These calculated values have been blurred a little, so none is exact

1. HfZrO4 [Pc], Al on Zr's site next to W on Hf's site, an ordered alloy: approximate HSE06 binding energy for Al_Zr(-1) + W_Hf(+2) → Al_Zr–W_Hf(+1) 0.54 eV
2. wurtzite AlN, C occupying one N site directly beside Be at a site normally held by Al: approximate HSE06 binding energy with pair and constituents neutral 1.27 eV
3. wurtzite GaN [P63mc], Fe occupying one Ga site as a nearest neighbour of the S-on-N substitution: approximate HSE06 binding energy (positive if they attract) (Fermi level at mid-gap) -0.33 eV
4. rutile GeO2 [P42/mnm], substitutional As on the Ge sublattice paired with a N atom occupying an O site: approximate HSE06 binding energy of the complex formed via As_Ge(+1) + N_O(-1) → As_Ge–N_O(0) 0.98 eV
5. monoclinic ZrO2, C on O's site next to interstitial F: approximate HSE06 (remark: C_O–F_i(0) can rearrange into a lower defect; the host may rearrange around C_O–F_i(0); C_O–F_i can rearrange into a lower defect; F_i can rearrange into a lower defect) complex binding energy, C_O(+1) + F_i(-1) → C_O–F_i(0) 1.97 eV
6. HfSiO4 [I41/amd], N at an O site paired with a missing O atom: approximate HSE06 binding energy, neutral complex from neutral partners 1.33 eV
7. sinoite (Si2N2O), nitrogen at an oxygen site: approximate HSE06 ε(+1/0) above the valence band maximum 0.73 eV
8. α-quartz SiO2, S on the O sublattice directly beside interstitial F: approximate HSE06 (remark: F_i can rearrange into a lower defect) binding energy when E_F lies at mid-gap 0.65 eV
9. TiO2 [P42/mnm], vacancy-mediated La diffusion, rutile, on Ti's site, paired with a vacancy of Ti, charge -5: approximate r2SCAN (remark: The guest and the vacancy have formal charges of one sign, so they may repel, and be kept together only by the definition) activation energy for migration (in all three dimensions) 1.8 eV
10. Ge, diffusing Au interstitials [+1], diamond-cubic: approximate r2SCAN migration barrier (in all three dimensions) 0.04 eV
11. HfO2 [P21/c], Pd_int^0, monoclinic: approximate r2SCAN energy barrier for diffusion (excluding formation) (within the (1 0 0) plane) 2.27 eV
12. zinc-blende GaP, Co in interstitial configuration, q = +1, unpaired electrons: 2: approximate r2SCAN rate-limiting migration barrier (in all three dimensions) 0.19 eV
13. 4H-SiC, P on the C site paired with interstitial C: approximate HSE06 (remark: P_C–C_i(0) is lower with its parts further apart) binding energy (positive if they attract) (between neutral defects) 1.29 eV
14. diamond cubic Si, 1NN complex of Au at a site normally held by Si with interstitial C: approximate HSE06 (remark: Au_Si–C_i can rearrange into a lower defect) charge-conserving binding energy for Au_Si(-1) + C_i(-1) → Au_Si–C_i(-2) 1.77 eV
15. beta-Ga2O3 [C2/m], one Li atom in place of a host Ga atom with F at a site normally held by O as its nearest neighbour: approximate HSE06 binding energy of the complex formed via F_O(+1) + Li_Ga(0) → F_O–Li_Ga(+1) 2 eV
16. cubic Y2O3 [Ia-3], interstitial O atom next to substitutional Ge on the Y site: approximate HSE06 binding energy (attraction positive) for Ge_Y(+1) + O_i(0) → Ge_Y–O_i(+1) 0.46 eV
17. diamond (C), Al_C-O_C complex: approximate HSE06 stabilization energy of the pair in Al_C(0) + O_C(+1) → Al_C–O_C(+1) 4.56 eV
18. bulk 2H-MoS2, interstitial Ge atom in charge state 0: approximate HSE06 (remark: r2SCAN's barrier changed by -0.16 eV from the smaller supercell to the larger, so it may not be converged in the cell's size) kinetic barrier to long-range diffusion (within the (0 0 1) plane) 0.58 eV
19. zinc-blende AlAs, Be on Al's site next to C on As's site: approximate HSE06 (remark: Be_Al–C_As(0) may not be converged) 0/-1 thermodynamic level (from VBM) -0.51 eV
20. zinc-blende BAs, vacancy-mediated Ge_B (V_B partner) carrying total charge -2: approximate r2SCAN activation energy for migration (in all three dimensions) 3.68 eV
21. zinc-blende ZnSe, Li on Zn's site next to N on Se's site: approximate HSE06 Fermi-level-dependent binding energy at mid-gap -0.86 eV
22. zinc-blende GaAs, F in interstitial configuration in charge state -1: approximate HSE06 hopping barrier for long-range diffusion (in all three dimensions) 1.01 eV
23. BeO [P63mc], Ti migration by the vacancy mechanism, wurtzite, on Be's site, paired with a vacancy of Be, charge 0: approximate r2SCAN rate-limiting migration barrier (within the (0 0 1) plane) 2.92 eV
24. wurtzite ZnO, empty O lattice site directly beside Li on the Zn sublattice: approximate HSE06 (remark: a level of Li_Zn(0) may be missing; Li_Zn probably holds its hole too weakly here) E_B (neutral) 1.89 eV
25. rhombohedral perovskite LaAlO3, vacant La site and the O vacancy side by side: approximate HSE06 neutral-state association energy 7.45 eV
26. ZnS [F-43m], Sc_Zn–V_Zn pair in the -1 charge state, zinc-blende: approximate r2SCAN long-range migration barrier (in all three dimensions) 1.22 eV
27. bixbyite In2O3, substitutional Mo on the In site and the F-on-O substitution on neighbouring sites: approximate HSE06 ε(+4/+3) above the valence band maximum 1.68 eV
28. zinc-blende InP [F-43m], first-neighbour pair formed by substitutional Sn on the In site and the H_i defect: approximate HSE06 charge transition level (+2/0) below the conduction band minimum 0.97 eV
29. cubic Sc2O3 [Ia-3], one Si atom in place of a host Sc atom directly beside the O monovacancy: approximate HSE06 binding energy (positive if they attract) (Si_Sc(+1) + v_O(+1) → Si_Sc–v_O(+2)) 0.13 eV
30. α-Al2O3, nearest-neighbor pair of substitutional N on the O sublattice and a N_O substitution: approximate HSE06 (remark: N_O–N_O(+4) may not be converged; the host may rearrange around N_O–N_O(+3); the host may rearrange around N_O–N_O(+4)) +4/+3 level, VBM-referenced 0.36 eV
31. romarchite (SnO), oxygen vacancy paired with interstitial hydrogen: approximate HSE06 (remark: the atom fills the vacancy) binding energy with pair and constituents neutral 1.01 eV
32. SiGe, ordered as zinc blende (the real alloy is random), Sn on Ge's site next to a vacancy of Ge: approximate HSE06 (remark: Sn_Ge–v_Ge(0) can rearrange into a lower defect; Sn_Ge–v_Ge(-1) can rearrange into a lower defect) 0/-1 thermodynamic level (from VBM) 0.45 eV